Crystal, Space group, System, Method, Remark, Result
"FeNi3(100) (Pm-3m) on calcium zirconate (010) (Pnma), fit 2", -, -, ML-r2SCAN+rVV10, this method failed a lab check, work of separation 1.94 J/m²
crystalline MoTaN2 electrode on silica, -, -, ML-DFT-r2SCAN, a learned potential made the glass, unrelaxed work of separation 0.70 J/m²
trigonal intermetallic Ba2Th2CuPt9, P3m1, -, ML-DFT-r2SCAN, -, mean linear thermal expansion at 300 K 10.6 ppm/K
stack of two LaSBr monolayers, -, -, ML-r2SCAN+rVV10, this method failed a lab check, work of separation 0.275 J/m²
amorphous SiO2/HfO2 interface modified by an oxide layer of 75 at.% Cs and 25 at.% Sn on a cation basis, -, -, ML-DFT-r2SCAN, a learned potential made the glass; this method failed a lab check; the HfO2 is largely crystalline, threshold shift -1.749 V
Si0.15625Ge0.71875Sn0.125/Cd0.1875Mg0.8125S0.9375Te0.0625 on Ge(001), -, -, ML-HSE06 + spin-orbit coupling, this method failed a lab check, electron barrier from the first layer into the second 0.22 eV
La3Pt4Ge2, C2/m, -, ML-DFT-r2SCAN, -, predicted band gap 0.00 eV
SrZr0.5Hf0.5O3/KNbO3 on SrTiO3(001), -, -, an ML model of a dielectric-dependent hybrid + spin-orbit coupling, this method failed a lab check, electron barrier from the first layer into the second -2.87 eV
triclinic scandium iron copper oxide Sc10Fe2Cu5O24, P1, -, ML-r2SCAN+U, -, predicted band gap 0.43 eV
a-In0.07Ge0.1Sb0.33Te0.5, -, -, ML-r2SCAN+rVV10, a learned potential made the glass, formation energy -0.01 eV/atom
orthorhombic tantalum vanadium cobalt silicide TaVCo2Si2, Pmn2_1, (210) surface plane, ML-DFT-r2SCAN, -, surface energy 2.72 J/m²
tetragonal lanthanum nickel magnesium germanide La2Ni4MgGe3, P-4m2, -, ML-DFT-r2SCAN, -, plasma frequency 3.57 eV
potassium phosphide (10-10) (P6_3/mmc) on SiGe(110) (F-43m), -, -, ML-r2SCAN+rVV10, this method failed a lab check, work of separation 0.98 J/m²
monoclinic cadmium cobalt silver chloride CdCoAg6Cl16, C2/m, -, ML-r2SCAN+rVV10, -, formation energy -0.73 eV per atom
a-Al0.64Bi0.36O1.5, -, -, ML-DFT-r2SCAN, a learned potential made the glass, static dielectric constant 14.6
rhombohedral ordered Rb0.5Na0.5I, R-3m, -, ML-r2SCAN+rVV10, -, hole mass 2.10 m_e
monoclinic CdI2O6, P2_1, -, ML-G0W0 with spin-orbit coupling, -, predicted band gap 5.42 eV
interface between TaV2 and β-Ga2O3(100), -, -, ML-DFT-r2SCAN, -, interface energy -1.38 J/m²
triclinic B22C4Si3, P1, -, ML-r2SCAN+U and PBEsol+U, -, static dielectric constant 10.0
interface between Ti2In5 and gallium antimonide (110), -, -, ML-DFT-r2SCAN, -, interface energy 0.72 J/m²
rhombohedral GdH3O3, R-3, -, ML-DFT-r2SCAN, -, mean electron effective mass 0.93 electron masses
LaBeGe, P-1, -, ML-DFT-r2SCAN, -, mean linear thermal expansion at 300 K 10.6 ppm/K
Nb2RuB2, P4/mnc, "B migration by the vacancy mechanism, path: the easiest", ML-r2SCAN on a learned potential's paths, -, migration barrier 3.07 eV
rhombohedral terbium bismuth selenide TbBiSe3, R3m, -, ML-r2SCAN+D4, -, shear modulus 19.4 GPa